Estimated by a model fitted to DFT

With ML-estimated HSE06, we obtain for Br_i migration in gallium nitride (GaN) (P6_3mc) (wurtzite, charge state +3) a migration barrier of 1.53 eV.
Calculations on Nb_i migration in silicon carbide (SiC) (P6_3mc) (4H, charge state +1) with surrogate r²SCAN yield a migration barrier of 2.95 eV.
With ML-r²SCAN, we obtain for Ge_i migration in boron arsenide (BAs) (F-43m) (zinc-blende, charge state 0) a migration barrier of 1.48 eV.
Calculations on diffusion of the Ca_B-V_B complex in boron nitride (BN) (F-43m) (zinc-blende, charge state -4) with ML-HSE06 yield a migration barrier of 3.44 eV.
Calculations on Fe migration by the vacancy mechanism in HfO2 (Pca21) (polar orthorhombic, on Hf's site, paired with a vacancy of Hf, charge -3) with estimated HSE06 yield a migration barrier of 2.83 eV.
With ML-r²SCAN, we obtain for Fe_i migration in magnesium oxide (MgO) (Fm-3m) (rock-salt, charge state +3) a migration barrier of 0.89 eV.
Calculations on N migration by the interstitial mechanism in Si (Fd-3m) (diamond-cubic, charge 0) with ML-r²SCAN yield a migration barrier of 1.14 eV.
With ML-predicted HSE06, we obtain for diffusion of the Se_O-V_O complex in alumina (Al2O3) (R-3c) (corundum, charge state 0) a migration barrier of 5.04 eV.